Rough figures, taken from calculations and perturbed at random

Calculations on P on C's site next to a vacancy of C in 4H-SiC [P63mc] with approximate hybrid DFT (HSE06) yield a binding energy (positive if they attract) (between neutral defects) of 2.2 eV. With approximate DFT (r2SCAN), we obtain for interstitial hafnium (Hfᵢ) diffusion in ordered crystalline indium gallium zinc oxide (q=+4) (remark: In r2SCAN a form with the displaced host atom further from the guest, or the host further rearranged, lies up to 0.9 eV below the lowest compact form) a migration barrier (along [0 1 0]) of 1.85 eV. Calculations on Cl migration by the vacancy mechanism in ZnTe [F-43m] (zinc-blende, on Te's site, paired with a vacancy of Te, charge +3) with approximate hybrid DFT (HSE06) (remark: The guest and the vacancy have formal charges of one sign, so they may repel, and be kept together only by the definition; The lowest form's or the saddle's largest moves, in the smaller cell and then in HSE06, add up to over 0.8 Å, so HSE06's value is less sure) yield a migration barrier (in all three dimensions) of 0.9 eV. Calculations on a V(O)-Hᵢ pair in hafnium zirconate (HfZrO₄) [Pc] (ordered alloy structure) with approximate hybrid DFT (HSE06) yield a binding energy (positive if they attract) (v_O(0) + H_i(-1) → v_O–H_i(-1)) of 0.36 eV.